Rough figures, taken from calculations and perturbed at random

crystal; space group; system; functional; remark; result
GeO2; P42/mnm; migration of interstitial Fe, rutile, charge +3, unpaired electrons: 1; approximate r2SCAN; "By the program's test, r2SCAN's top is a crossing of two electronic states, and not a smooth saddle; If the spin changes on the way, to 3 unpaired electrons, the barrier in r2SCAN in the smaller cell could be as low as 1.03 eV; If the spin changes on the way, to 5 unpaired electrons, the barrier in r2SCAN could be as low as 0.42 eV; In HSE06 the form with 5 unpaired electrons is 0.19 eV lower, and its own barrier is 0.32 eV"; migration enthalpy (along [0 0 1]) 1.79 eV
zinc-blende GaAs; -; Ni_i in the 0 charge state; approximate r2SCAN; -; kinetic barrier to long-range diffusion (in all three dimensions) 0.11 eV
Si; -; F_int, q = +1, diamond-cubic; approximate r2SCAN; At the lowest form or the saddle a carrier is only weakly bound, and spreads over much of the supercell; diffusion barrier (in all three dimensions) 1.68 eV
AlAs; F-43m; P_As + V_As complex carrying total charge -1, zinc-blende; approximate HSE06; -; activation energy for migration (in all three dimensions) 2.18 eV
SrTiO3; I4/mcm; interstitial Ga atom in charge state +3, tetragonal; approximate HSE06; -; migration enthalpy (in all three dimensions) 0.69 eV
Sc2O3; Ia-3; Ni migration by the interstitial mechanism, bixbyite, charge +2, unpaired electrons: 2; approximate r2SCAN; -; activation energy for migration (in all three dimensions) 1.41 eV
Ga2O3; C2/m; Cl_O-V_O pair with charge +3, β-phase; approximate HSE06; The guest and the vacancy have formal charges of one sign, so they may repel, and be kept together only by the definition; migration energy (along [0 1 0]) 2.19 eV
LaAlO3; R-3c; interstitial Ag in the +1 charge state, rhombohedral; approximate HSE06; -; migration barrier (in all three dimensions) 1.18 eV
SiGe; -; Ta(i)^0, ordered zinc-blende, unpaired electrons: 1; approximate HSE06; "If the spin changes on the way, to 3 unpaired electrons, the barrier in r2SCAN could be as low as 2.05 eV; If the spin changes on the way, to 3 unpaired electrons, the barrier in HSE06 could be as low as 2.01 eV"; energy barrier for diffusion (excluding formation) (in all three dimensions) 2.52 eV
cubic BN; -; diffusing Br interstitials, q = -1; approximate r2SCAN; -; migration barrier (in all three dimensions) 3.95 eV
HfO2; P21/c; H migration by the interstitial mechanism, monoclinic, charge -1; approximate HSE06; The r2SCAN search in the smaller supercell gave a path whose top lies 0.5 eV above this path's highest saddle in that same cell; migration enthalpy (within the (1 0 0) plane) 1.48 eV
YF3; -; Mo interstitial in charge state +2, orthorhombic, unpaired electrons: 2; approximate HSE06; -; migration energy (along [0 1 0]) 1.98 eV
ZrO2; P21/c; mobile interstitial Pt, q = +2, monoclinic; approximate r2SCAN; -; migration barrier (along [1 0 1]) 3.21 eV
Co; P63/mmc; vacancy-mediated Mn diffusion, hcp, on Co's site, paired with a vacancy of Co; approximate r2SCAN; -; migration barrier (in all three dimensions) 0.68 eV
zinc-blende InP; -; +1 state of W on interstitial sites, unpaired electrons: 1; approximate r2SCAN; "The search reached its limit of time before it had tried every likely hop, so a lower path is likelier than usual; If the spin changes on the way, to 3 unpaired electrons, the barrier in r2SCAN could be as low as 0.95 eV; If the spin changes on the way, to 3 unpaired electrons, the barrier in HSE06 could be as low as 0.78 eV"; migration barrier (in all three dimensions) 1.49 eV
ZnS; F-43m; N hopping via vacancies, zinc-blende, on S's site, paired with a vacancy of S, charge +1; approximate HSE06; -; migration enthalpy (in all three dimensions) 2.91 eV